Estimates for ideal, clean interfaces

At the ML-estimated r2SCAN+rVV10 level, TiSi (210)/CdP2 (010) (remark: this method failed a lab check: work of separation) shows a work of separation of 1.25 J/m². According to ML-estimated r2SCAN+rVV10, Pd4Se (110)/Cu3Sn (100) has a work of separation of 3.13 J/m². At the ML-estimated r2SCAN+rVV10 level, ZnSe (110)/Cu2CdGeSe4 (103) shows a work of separation of 0.42 J/m². According to ML-estimated r2SCAN+rVV10, Pbcn V2C(110) on Pm-3n Mo3Ga(110) has a work of separation of 6.46 J/m². According to ML-estimated r2SCAN+rVV10, P4/mmm FePt(001) on P4mm BaTiO3(110) (remark: this method failed a lab check: work of separation) has a work of separation of 1.48 J/m². At the ML-estimated r2SCAN+rVV10 level, ZrGe2 (021)/Ta (110) shows a work of separation of 3.6 J/m². According to ML-estimated r2SCAN+rVV10, Hf5Si3 (10-10)/Ca3WO6 (001) (remark: this method failed a lab check: work of separation) has a work of separation of 2.08 J/m². At the ML-estimated r2SCAN+rVV10 level, Al (100)/SrHg (100) shows a work of separation of 1.82 J/m². According to ML-estimated r2SCAN+rVV10, TaC (100)/NdSb (100) has a work of separation of 1.28 J/m². According to ML-estimated r2SCAN+rVV10, Im-3m Ta(100) on Pm-3n Nb3Te(100) has a work of separation of 4.27 J/m². According to ML-estimated r2SCAN+rVV10, P-3m1 Sc2C(0001) on Cmcm FeAl6(001) has a work of separation of 2.81 J/m². At the ML-estimated r2SCAN+rVV10 level, Ga(010) on Mg-ended MgB2(0001) (aluminium diboride structure) (remark: this method has passed no lab check, and failed one on pairs that react) shows a work of separation of 2.09 J/m².